# Machine-learning estimates for materials that may not exist

Q: What does ML-r2SCAN+rVV10 shifted to the HSE06 gap give for K3Ba4Pa2Tl3Se12 (#12)?
A: The ideal solar cell efficiency for a 0.5 μm thick absorber with direct absorption only is 7.2 %.

Task: estimate the ML-r2SCAN+U shifted to the HSE06 gap result for MnNb2O6 (#136).
Answer: ideal solar cell efficiency for a 0.5 μm thick absorber with direct absorption only 11.6 %

Task: estimate the ML-r2SCAN+rVV10 shifted to the HSE06 gap result for Cs2NaAlCl6 (P-3m1).
Answer: ideal solar cell efficiency for a 0.5 μm thick absorber with direct absorption only 0.0 %

Task: estimate the ML-r2SCAN shifted to the HSE06 gap with spin–orbit coupling result for Ra2SiS4 (#9).
Answer: ideal solar cell efficiency for a 0.5 μm thick absorber with direct absorption only 0.0 %

Task: estimate the ML-r2SCAN+rVV10 shifted to the HSE06 gap result for Cs3CuTe2 (#167).
Answer: ideal solar cell efficiency for a 0.5 μm thick absorber with direct absorption only 2.5 %

Q: What does ML-r2SCAN+rVV10 shifted to the HSE06 gap give for Ge18H13Ag (#2)?
A: The ideal solar cell efficiency for a 0.5 μm thick absorber with direct absorption only is 22.7 %.

Task: estimate the ML-r2SCAN+rVV10 shifted to the HSE06 gap result for Ba2CuPaS5 (#36).
Answer: ideal solar cell efficiency for a 0.5 μm thick absorber with direct absorption only 22.4 %

Q: What does ML-r2SCAN shifted to the HSE06 gap give for Ba3Sr3Mo2O12 (#12)?
A: The ideal solar cell efficiency for a 0.5 μm thick absorber with direct absorption only is 0.7 %.

Task: estimate the ML-r2SCAN+rVV10 shifted to the HSE06 gap result for SrZn3S4 (I4/mmm).
Answer: ideal solar cell efficiency for a 0.5 μm thick absorber with direct absorption only 3.2 %

Q: What does ML-r2SCAN+rVV10 shifted to the HSE06 gap give for Ag2ZnSnBr6 (#146)?
A: The ideal solar cell efficiency for a 0.5 μm thick absorber with direct absorption only is 1.3 %.

Q: What does ML-r2SCAN shifted to the HSE06 gap give for Rb4VPO6F2 (#1)?
A: The ideal solar cell efficiency for a 0.5 μm thick absorber with direct absorption only is 0.1 %.

Task: estimate the ML-r2SCAN+U shifted to the HSE06 gap result for Sr2Cr2FeSn2O10 (#4).
Answer: ideal solar cell efficiency for a 0.5 μm thick absorber with direct absorption only 4.2 %